A fitted model's guesses for materials that may not exist (not first-principles results)

| crystal | space group | case | theory | IP [eV] |
|---|---|---|---|---|
| CaBeAl2Cd3Te8 | P2/m | (111) surface | ML-r2SCAN+rVV10 | 5.40 |
| CoHg4S5 | P42/m, No. 84 | (121) face | ML-r2SCAN | 5.58 |
| Rb2SiOS2 | C2/m | (13-1) surface | ML-r2SCAN+rVV10 | 4.44 |
| CaAl2Te4 | P2/m, No. 10 | (100) face | ML-r2SCAN | 5.37 |